Learned estimates of DFT results for real and hypothetical materials (not calculations):

ordered AlSb$_{0.75}$As$_{0.25}$ [P$\bar{4}$3m] by ML-r²SCAN+rVV10 -> minimum lattice thermal conductivity 0.664 W/(m K)
HfRhB$_{4}$ [Cmmm] by ML-r²SCAN (remark: probably metallic, and in good metals electrons carry most of the heat) -> minimum lattice thermal conductivity 1.88 W/(m K)
Cu$_{2}$Te$_{3}$P [Pm] by ML-r²SCAN (remark: probably metallic, and in good metals electrons carry most of the heat) -> minimum lattice thermal conductivity 0.479 W/(m K)
LaAuSi [Immm] by ML-r²SCAN (remark: probably metallic, and in good metals electrons carry most of the heat) -> minimum lattice thermal conductivity 0.596 W/(m K)
Ce$_{4}$Bi$_{4}$Ru$_{4}$O$_{11}$ [R$\bar{3}$] by ML-r²SCAN (remark: probably metallic, and in good metals electrons carry most of the heat) -> minimum lattice thermal conductivity 0.733 W/(m K)
CaAgRu$_{2}$ [Cmcm] by ML-r²SCAN (remark: probably metallic, and in good metals electrons carry most of the heat) -> minimum lattice thermal conductivity 0.716 W/(m K)
SrPdSbO$_{6}$ [P312] by ML-r²SCAN (remark: probably metallic, and in good metals electrons carry most of the heat) -> minimum lattice thermal conductivity 1.00 W/(m K)
MgTi$_{2}$Rh$_{2}$In$_{3}$ [Amm2] by ML-r²SCAN (remark: probably metallic, and in good metals electrons carry most of the heat) -> minimum lattice thermal conductivity 0.796 W/(m K)